Q: What does ML-r²SCAN+rVV10 with HSE06 band edges give for an In(110)/SiS2(010) stack (remark: this method failed a lab check)?
A: The barrier height ΦBn is 0.9 eV.

Task: estimate the ML-r²SCAN+rVV10 result for a-Ge-Sb-Te-Se (26 at.% Sb, 24 at.% Te and 8 at.% Se, balance Ge) (remark: a learned potential made the glass).
Answer: Young's modulus 35 GPa

Task: estimate the ML-DFT-r2SCAN result for Ta2Zn3Co3Ru4 (space group Cccm).
Answer: bare plasma frequency ωpl 3.0 eV

Q: What does ML-DFT-r2SCAN give for Sr2H3I (space group P-3m1)?
A: The effective mass (holes) is 0.4 m_e.

Task: estimate the ML-r²SCAN+U result for BaGa2NiO5 (space group P21).
Answer: bulk elastic modulus 83 GPa

Q: What does an ML model of the study of a defect (r²SCAN, against HSE06's band edges) give for Mg on Li's site in Li2SiTeS2 (space group Imm2) (remark: further charges may be stable)?
A: The ΔEf of the defect at midgap under optimal growth conditions for its formation is 0.4 eV.

Q: What does ML-DFT-r2SCAN give for a dilute Ge dopant in fcc In?
A: The enthalpy of solution from the pure element is 0.7 eV.

Task: estimate the ML-DFT-r2SCAN result for LaInTeO6 (0001) (space group P-31c).
Answer: valence band maximum below the vacuum level 5.2 eV

Q: What does ML-DFT-r2SCAN give for Ni6SiB (space group Pmc21)?
A: The shear modulus of elasticity is 79 GPa.

Task: estimate the ML-r²SCAN+rVV10 result for NaLiSrS2 (space group P3m1).
Answer: estimated E_gap 3.5 eV

Task: estimate the ML-r²SCAN with HSE06 band edges result for NiAl on CdZnTe2(001) (remark: this method failed a lab check).
Answer: barrier height ΦBn 0.7 eV

Q: What does an ML model of the study of a defect (r²SCAN, against HSE06's band edges) give for silicon incorporated on the niobium sublattice (Si_Nb) in CaNbO4 (space group P-1) (remark: further charges may be stable)?
A: The ΔEf of the defect at midgap under optimal growth conditions for its formation is 0.3 eV.

Task: estimate the ML-r²SCAN with HSE06 band edges result for YGa2/c-BN(110) (remark: this method failed a lab check).
Answer: barrier height ΦBn 2.5 eV

Q: What does ML-r²SCAN+rVV10 give for a-Ge-As-Te (35 at.% As and 26 at.% Te, balance Ge) (remark: a learned potential made the glass)?
A: The mass per unit volume is 5.3 g/cm³.

Task: estimate the ML-r²SCAN+rVV10 result for a trigonal SiO2(01-11)/Ag3Sn(100) stack (remark: this method failed a lab check).
Answer: interfacial work of separation 1.2 J m⁻²

Q: What does ML-DFT-r2SCAN give for Mo5Si3 on AlGaSb2(001)?
A: The energy per unit interface area is 1.5 J m⁻².

Q: What does ML-r²SCAN+rVV10 with HSE06 band edges give for Fm-3m LiF(100) on I41/a CaMoO4(112)?
A: The valence band offset of LiF with respect to CaMoO4 is -1.6 eV.

Q: What does ML-r²SCAN+rVV10 give for a-Si0.237C0.763:H (24 at.% H, mass density 3.318 g cm⁻³) (remark: a learned potential made the glass)?
A: The Young's modulus is 446 GPa.

Task: estimate the ML-DFT-r2SCAN result for amorphous zinc germanium tin oxide (Zn0.72Ge0.2Sn0.08O1.28) (remark: a learned potential made the glass).
Answer: low-frequency dielectric constant 12

Q: What does ML-r²SCAN+rVV10 with HSE06 band edges give for Si-terminated La2SiO5(010) (X1 oxyorthosilicate type) with a Cu3Au(111) overlayer?
A: The barrier height ΦBn is 2.5 eV.

Task: estimate the ML-r²SCAN+rVV10 on a learned potential's paths result for vanadium vacancy (v_V) diffusion in Li2CuVS4 (space group I-42m) (ion charge: 2, path: the easiest).
Answer: activation energy for migration 1.2 eV

Q: What does ML-DFT-r2SCAN give for Yb2Se4O11 (space group C2/c)?
A: The effective mass (holes) is 7 m_e.

Q: What does ML-DFT-r2SCAN give for MnCoSi (10-1) (space group C2/m)?
A: The surface energy γ is 1.9 J m⁻².

Task: estimate the ML-r²SCAN+rVV10 result for K12La10Se3S20 (space group P2).
Answer: bulk elastic modulus 41 GPa

Q: What does ML-DFT-r2SCAN give for La3Ga2SbBr4O7 (space group Pmm2)?
A: The average electron effective mass is 1.1 m_e.

Task: estimate the ML-r²SCAN+rVV10 result for monolayer α-In2Se3 (tetrahedral In down) on Fe(110).
Answer: ideal work of separation (unrelaxed) 3.8 J m⁻²

Q: What does ML-HSE06+SOC give for In0.125Ga0.875As/AlAs on InP(001) (remark: this method failed a lab check)?
A: The valence band offset of In0.125Ga0.875As with respect to AlAs is 0.5 eV.

Q: What does ML-r²SCAN+rVV10 give for YKSnCl6 (space group P312)?
A: The average electron effective mass is 2.4 m_e.

Q: What does ML-HSE06+SOC give for In0.875Al0.125P/Zn0.375Mg0.625Se on GaAs(001) (remark: this method failed a lab check)?
A: The valence band offset of In0.875Al0.125P with respect to Zn0.375Mg0.625Se is 1.0 eV.

Q: What does ML-DFT-HSE06 give for SrPdF6 (space group R-3m)?
A: The high-frequency dielectric constant is 2.8.

Task: estimate the ML model of the study of adsorption in HSE06+D4 (starting from r²SCAN's structures) result for the (11-20) surface of NaCaAs (space group P-62m).
Answer: HSE06+D4 adsorption energy of sulfur -1.7 eV

Q: What does ML-DFT-PBEsol give for BeGa2Te4 (102) (space group I-42m)?
A: The surface energy γ is 0.4 J m⁻².